# Output of a DFT surrogate

Ga3Te (gallium telluride) (P-3m1) by ML-r2SCAN+rVV10 => formation energy -0.06 eV atom⁻¹
Mg3ZnS4 (P-43m), S on Mg's site by ML-r2SCAN+rVV10 with HSE06 band edges (remark: further charges may be stable) => (+/0) donor level above the valence band 1.11 eV
monolayer MoSe2 on VS2 by ML-r2SCAN+rVV10 with HSE06 band edges (remark: this method failed a lab check) => Schottky barrier height for electrons 1.51 eV
a-Ga–Ge–Se (63 at.% Ga, 7 at.% Ge and 30 at.% Se) by ML-r2SCAN with HSE06's shift (remark: a learned potential made the glass; this method failed a lab check) => estimated Tauc gap 0.84 eV